Mg3In4Ga (I4/mmm)
functional: ML-r2SCAN
interband part of Im ε(ω) at a photon energy of 1 eV: 71

Mo2CuN (P63/mmc)
functional: ML-r2SCAN
interband part of Im ε(ω) at a photon energy of 1 eV: 45.3

Heusler DyAg2In
functional: ML-r2SCAN
interband part of Im ε(ω) at a photon energy of 1 eV: 18.1

Mg4CoSb (Immm)
functional: ML-r2SCAN
interband part of Im ε(ω) at a photon energy of 1 eV: 18.7

Li3Sb2As2Rh4 (Pmmm)
functional: ML-r2SCAN
interband part of Im ε(ω) at a photon energy of 1 eV: 22.7

Sc6Cu5Ag (Cmmm)
functional: ML-r2SCAN
interband part of Im ε(ω) at a photon energy of 1 eV: 11.9

Ba12Al3Ge3N5 (P-4m2)
functional: ML-r2SCAN+rVV10
interband part of Im ε(ω) at a photon energy of 1 eV: 6.6

Sc2Pd (P3m1)
functional: ML-r2SCAN
interband part of Im ε(ω) at a photon energy of 1 eV: 30.5

Y3AgZn8 (R3m)
functional: ML-r2SCAN
interband part of Im ε(ω) at a photon energy of 1 eV: 52.8

EuCrAmSnO6 (C2/c)
functional: ML-r2SCAN+U
interband part of Im ε(ω) at a photon energy of 1 eV: 1.71

SrIn5Ge12PdPt2 (Pm)
functional: ML-r2SCAN
interband part of Im ε(ω) at a photon energy of 1 eV: 34.7

VNiMgZn (P4mm)
functional: ML-r2SCAN
interband part of Im ε(ω) at a photon energy of 1 eV: 36.6